Estimated by a model fitted to DFT

Within ML-predicted r²SCAN+rVV10, BaF2 (110)/Rb3AuO (110) is found to have a separation work of 0.62 J/m^2. Hf2Si (211)/NaInSe2 (10-14) was studied in ML-predicted r²SCAN+rVV10 (remark: this method failed a lab check: work of separation), where its separation work equals 1.7 J/m^2. R-3m RbPrSe2(0001) on F-43m SiC(110) was studied in ML-predicted r²SCAN+rVV10, where its separation work equals 0.44 J/m^2. Within ML-predicted r²SCAN+rVV10, Pd2Si (0001)/BP (111)A (remark: this method failed a lab check: work of separation) is found to have a separation work of 2.55 J/m^2. P4/nmm CaHI(001) on F-43m InSb(100) was studied in ML-predicted r²SCAN+rVV10, where its separation work equals 0.18 J/m^2. Within ML-predicted r²SCAN+rVV10, Nb5N6 (10-10)/TmIn3 (100) is found to have a separation work of 2.99 J/m^2. Within ML-predicted r²SCAN+rVV10, Tl(0001) on NbSi2(0001) (C40 structure) (remark: this method has passed no lab check, and failed one on pairs that react) is found to have an ideal work of separation (W_sep) of 1.51 J/m^2. Within ML-predicted r²SCAN+rVV10, NaMgF3 (010)/Cs2TeBr6 (100) is found to have a separation work of 0.21 J/m^2. Within ML-predicted r²SCAN+rVV10, P-3m1 Sc2C(0001) on I4/mmm Ba2SnO4(001) (remark: this method failed a lab check: work of separation) is found to have a separation work of 1.32 J/m^2. Within ML-predicted r²SCAN+rVV10, Ti3Al (0001)/LiZn (111) is found to have a separation work of 2.1 J/m^2. Within ML-predicted r²SCAN+rVV10, a TiAl (101) coating on NbB (010) (CrB structure) (remark: this method has passed no lab check, and failed one on pairs that react) is found to have an ideal work of separation (W_sep) of 4 J/m^2. Within ML-predicted r²SCAN+rVV10, MgAu (100)/LaSn3 (100) is found to have a separation work of 2.11 J/m^2. HoHg (110)/Mg4Nb2O9 (0001) was studied in ML-predicted r²SCAN+rVV10 (remark: this method failed a lab check: work of separation), where its separation work equals 1.55 J/m^2. Within ML-predicted r²SCAN+rVV10, P63/mmc AuSn(10-10) on Pm-3m HoRh(111) is found to have a separation work of 2.79 J/m^2. Within ML-predicted r²SCAN+rVV10, a Ru (0001) coating on LaScO3 (001) (orthorhombic perovskite structure) (remark: this method failed a lab check: a work of adhesion's change between two substrates) is found to have an ideal work of separation (W_sep) of 1.76 J/m^2. Pt2B (0001)/LiC (112) was studied in ML-predicted r²SCAN+rVV10 (remark: this method failed a lab check: work of separation), where its separation work equals 1.99 J/m^2.